Machine-learning estimates for real and hypothetical materials (not simulated directly).

With ML-r2SCAN, we obtain for BiCaMg (Pnma, #62) an interband contribution to ε_2 at 1 eV of 9.2.